Estimates, from a fitted model

Table. ML-estimated band gap energy [electron volts].
Rb3Na15Ti2Te13 = 1.59
KSc(CO3)2 = 5.48
Ba2MgBeMoS7 = 1.88
Cs2SnCl5.2Br0.8 = 4.14
cesium gallium copper selenide (Cs2Ga3CuSe6) = 1.78
potassium rubidium magnesium telluride (K0.04Rb1.96Mg3Te4) (Fmmm) = 3.04
Zn1.2As2Cd1.8 = 0.43
CsBa2P3O10 = 6.68
terbium zinc silver selenide (Tb9Zn4AgSe18) = 1.93
Al1.2Ga2.8SiC4 = 2.15
zinc indium chromium oxide (ZnIn1.977Cr0.023O4) = 3.11
MnCr1.9Sb0.1S4 = 1.52
Li2ZnGeTe4 = 1.00
Y0.4La0.6O1.4H0.2 = 4.72
CoC2(ON)2 = 3.86
Si4RuS4 = 2.03
Sn0.95Ge0.05Se = 0.85
TlBi2As2Au3O12 = 2.22
Rb2AgSbO4 = 2.65
P4Br2O5 = 4.16
Cs2NaTbBr6 = 5.36
aluminum tin telluride (AlSnTe3) = 1.02
samarium aluminum cadmium sulfide (Sm2Al2CdS7) = 2.87
tin bismuth sulfide (Sn3Bi4S9) = 0.84
Ba2K0.02Hg0.98S5 = 2.42
rubidium indium tin selenide (RbInSnSe4) = 2.02
Cu2CdGeS2.11Se1.89 = 1.70
SbAlLaBrO4 = 3.25
TmV2Bi0.95As0.05O8 = 2.64
cesium zirconium copper selenide (Cs2ZrCu2Se4) (P4_2/mcm) = 2.23
Cs2Si2SeBr14 = 2.49
K3SmP2S8 = 3.04